Source of all values: a machine-learned model estimating the named method's output, not calculations or measurements. Some random noise has been added.

The surrogate r2SCAN result for the interface segregation energy (lowest-energy interface site minus semiconductor bulk site) of the Sn (white tin)/Ge(001) heterointerface hosting an interstitial Na atom (remark: an idealized interface) is -2.1 eV.
For Y3Si5 on Ge(110) with Li at an interstitial site at the interface (remark: an idealized interface), we find the surrogate r2SCAN segregation energy per atom (most stable interface position minus a position inside the semiconductor) to be about -1.1 eV.
In surrogate r2SCAN, the minimum segregation energy (interface minus semiconductor interior, at the most favourable site) associated with an interface between TaB2 and Si(111) containing substitutional Te on the Si site (remark: an idealized interface) is -1.4 eV.
For the segregation energy (best interface site versus semiconductor bulk, negative values favour pile-up) of C at an interstitial site at the plane of contact between PtSi and Ge(111) (remark: an idealized interface), surrogate r2SCAN yields -1.8 eV.
Using surrogate r2SCAN, we find that the segregation energy (dopant energy at the best interface site minus that inside the semiconductor) for the amorphous Ta0.7La0.3O2.2/Si(001) heterointerface hosting the In_Si substitutional defect (remark: an idealized interface; a learned potential made the glass) is 0.13 eV.
The interface segregation energy (referenced to the dopant inside the semiconductor, negative if the best interface site attracts it) that surrogate r2SCAN assigns to one Ta atom in an interstitial position at the interface of Si(111) with an overlayer of Ni2B (remark: an idealized interface) is -2.4 eV.
System: Be (hcp) on Ge(110) with one Li atom in an interstitial position at the interface (remark: an idealized interface); functional: surrogate r2SCAN; segregation energy (best interface site versus semiconductor bulk, negative values favour pile-up): -0.4 eV.
With exchange and correlation described by surrogate r2SCAN, the segregation energy (minimum dopant energy over interface sites minus its energy within the semiconductor) for Zn on the Si sublattice where Ti meets Si(110) (remark: an idealized interface) is -2.01 eV.
The surrogate r2SCAN functional places the interfacial dopant segregation energy for a single S interstitial at the buried interface of In-covered Si(110) (remark: an idealized interface) at -3.59 eV.
For a system consisting of Be at a site normally held by Si where amorphous Y2O3 meets Si(001) (remark: an idealized interface; a learned potential made the glass), the surrogate r2SCAN interfacial segregation energy (energy at the preferred interface site, taking the semiconductor interior as zero) is about -0.7 eV.
For the Au/Ge(001) interface with a single Zn interstitial (remark: an idealized interface), the surrogate r2SCAN interfacial dopant segregation energy is -2.6 eV.
